Actually the ML-estimated Debye temperature of CeB2Pd3 is 380 K.
Quick answer: Nb0.59Ta0.41 has a room-temperature ML-estimated Debye temperature Θ_D of 260 kelvin.
Inset: Sc0.92Ti0.08Al3; ML-estimated Debye temperature = 550 kelvin.
Nb2As0.9P0.1C — ML-estimated Debye temperature: 560 K